Estimates for ideal, clean interfaces

1. Ir₂Si (001) [Pnma] deposited on Cu₃NbSe₄ (100) [P-43m]: ML-predicted r2SCAN+rVV10 (remark: this method failed a lab check: work of separation) W_sep 1.18 J/m2
2. SrSn₂As₂ (0001) [R-3m] deposited on Be (0001) [P6₃/mmc]: ML-predicted r2SCAN+rVV10 W_sep 0.75 J/m2
3. HoRh (100) [Pm-3m] deposited on BaS (100) [Fm-3m]: ML-predicted r2SCAN+rVV10 (remark: this method failed a lab check: work of separation) W_sep 1.22 J/m2
4. TaAs (101) [I4₁md] deposited on Bi₂Se₃ (0001) [R-3m]: ML-predicted r2SCAN+rVV10 (remark: this method failed a lab check: work of separation) W_sep 1.14 J/m2
5. film of Pb (111) on W₂C (111): ML-predicted r2SCAN+rVV10 (remark: this method has passed no lab check, and failed one on pairs that react) W_sep 2.03 J/m2
6. CuPd(110) on KCl(110) (rock salt structure): ML-predicted r2SCAN+rVV10 (remark: this method failed a lab check: a work of adhesion's change between two substrates) W_sep 0.63 J/m2
7. P63/mmc Hf2S(10-12) on P63/mmc V2AlC(0001): ML-predicted r2SCAN+rVV10 W_sep 3.7 J/m2
8. NiB (111) [Cmcm] deposited on Pt (100) [Fm-3m]: ML-predicted r2SCAN+rVV10 W_sep 4.3 J/m2
9. Ti₂GaN (0001) [P6₃/mmc] deposited on Na (110) [Im-3m]: ML-predicted r2SCAN+rVV10 W_sep 1.65 J/m2
10. In (110) [I4/mmm] deposited on Ni₃Ge (110) [Pm-3m]: ML-predicted r2SCAN+rVV10 W_sep 3.29 J/m2
11. HfGe₂ (010) [Cmcm] deposited on VTc (110) [Pm-3m]: ML-predicted r2SCAN+rVV10 W_sep 3.95 J/m2
12. Fd-3m LaPt2(110) on Fm-3m Ir(110): ML-predicted r2SCAN+rVV10 W_sep 4.61 J/m2
13. CaSnO₃ (001) [Pnma] deposited on Na₂PtO₂ (001) [Immm]: ML-predicted r2SCAN+rVV10 W_sep 0.99 J/m2
14. Fm-3m HfB12(110) on Pnma CaTiO3(001): ML-predicted r2SCAN+rVV10 (remark: this method failed a lab check: work of separation) W_sep 2.5 J/m2
15. WC (10-10) [P-6m2] deposited on Ag (111) [Fm-3m]: ML-predicted r2SCAN+rVV10 W_sep 2.35 J/m2
16. Fe₂B (001) [I4/mcm] deposited on BiGaO₃ (100) [Pcca]: ML-predicted r2SCAN+rVV10 (remark: this method failed a lab check: work of separation) W_sep 2.15 J/m2